# Surrogate-model predictions for materials that may not exist (not simulated directly)

With ML-r²SCAN+rVV10, we obtain for WSi₂(001) (I4/mmm) on a Nb(110) (Im-3m) substrate (remark: this method failed a lab check) a work of separation of 4.72 J/m².

With ML-r²SCAN+rVV10, we obtain for NiGe(001) (Pnma) on a Na₂S(111) (Fm-3m) substrate (remark: this method failed a lab check) a work of separation of 0.58 J/m².

With ML-r²SCAN+rVV10, we obtain for TiSi₂(111) (Fddd) on a PrMg₂(100) (Fd-3m) substrate (remark: this method failed a lab check) a work of separation of 2.39 J/m².

With ML-r²SCAN+rVV10, we obtain for ScRh₃(110) (Pm-3m) on a GaSb(110) (F-43m) substrate (remark: this method failed a lab check) a work of separation of 3.19 J/m².

Calculations on PrCd(100) (Pm-3m) on a BaS(100) (Fm-3m) substrate with ML-r²SCAN+rVV10 (remark: this method failed a lab check) yield a work of separation of 0.84 J/m².

With ML-r²SCAN+rVV10, we obtain for YbHg(100) (Pm-3m) on a BeO(10-10) (P6₃mc) substrate (remark: this method failed a lab check) a work of separation of 1.06 J/m².

Calculations on Ni₂Si(101) (Pnma) on an Ac(111) (Fm-3m) substrate with ML-r²SCAN+rVV10 (remark: this method failed a lab check) yield a work of separation of 2.99 J/m².

With ML-r²SCAN+rVV10, we obtain for Im-3m Na(110) on Pnma SrCO3(001), fit 2 (remark: this method failed a lab check) a work of separation of 0.39 J/m².

With ML-r²SCAN+rVV10, we obtain for MgSe(100) (Fm-3m) on a LaGaO₃(110) (Pnma) substrate (remark: this method failed a lab check) a work of separation of 0.95 J/m².

With ML-r²SCAN+rVV10, we obtain for GaP(110) (F-43m) on a BaSnO₃(110) (Pm-3m) substrate (remark: this method failed a lab check) a work of separation of 1.41 J/m².

Calculations on TiSe(10-10) (P6₃/mmc) on a CdF₂(111) (Fm-3m) substrate with ML-r²SCAN+rVV10 (remark: this method failed a lab check) yield a work of separation of 1.08 J/m².

Calculations on Ba₂TiSi₂O₈(110) (P4bm) on an YCuS₂(100) (Pnma) substrate with ML-r²SCAN+rVV10 (remark: this method failed a lab check) yield a work of separation of 0.99 J/m².

With ML-r²SCAN+rVV10, we obtain for P63mc GaN(0001)B on R3m InSe(0001) (remark: this method failed a lab check) a work of separation of 0.51 J/m².

Calculations on P-3m1 La2O3(0001) on C2/m In2Ge2O7(111) with ML-r²SCAN+rVV10 (remark: this method failed a lab check) yield a work of separation of 1.61 J/m².

With ML-r²SCAN+rVV10, we obtain for InP(110) (F-43m) on a CdSiAs₂(110) (I-42d) substrate (remark: this method failed a lab check) a work of separation of 1.45 J/m².

With ML-r²SCAN+rVV10, we obtain for Rh(110) (Fm-3m) on a MgSe(100) (Fm-3m) substrate (remark: this method failed a lab check) a work of separation of 1.91 J/m².

With ML-r²SCAN+rVV10, we obtain for Na₂Se(110) (Fm-3m) on a CrSBr(001) (Pmmn) substrate (remark: this method failed a lab check) a work of separation of 0.23 J/m².

Calculations on Fm-3m CsH(100) on I41/amd Mg2NF(001) with ML-r²SCAN+rVV10 (remark: this method failed a lab check) yield a work of separation of 0.53 J/m².

With ML-r²SCAN+rVV10, we obtain for SrF₂(110) (Fm-3m) on a Co₂FeAl(111) (Fm-3m) substrate (remark: this method failed a lab check) a work of separation of 1.11 J/m².

Calculations on Cu₂SiS₃(010) (Cc) on a ScNiBi(110) (F-43m) substrate with ML-r²SCAN+rVV10 (remark: this method failed a lab check) yield a work of separation of 1.26 J/m².

Calculations on F-43m BeS(110) on Pm-3m Ni3Ge(111) with ML-r²SCAN+rVV10 (remark: this method failed a lab check) yield a work of separation of 1.35 J/m².

Calculations on V₃B₄(001) (Immm) on an Al₄C₃(0001) (R-3m) substrate with ML-r²SCAN+rVV10 (remark: this method failed a lab check) yield a work of separation of 2.59 J/m².

Calculations on AlInAs₂(001) (P-4m2) [zincblende (100)] on a ZnGa₂O₄(100) (Fd-3m) substrate with ML-r²SCAN+rVV10 (remark: this method failed a lab check) yield a work of separation of 1.63 J/m².

Calculations on Ti₃Al(10-10) (P6₃/mmc) on a Mg(0001) (P6₃/mmc) substrate, fit 2 with ML-r²SCAN+rVV10 (remark: this method failed a lab check) yield a work of separation of 2.26 J/m².